CaHfPd2Sb2 (space group I-42d) was studied in ML-r²SCAN, where its largest squared thickness coupling factor equals 0.20 %.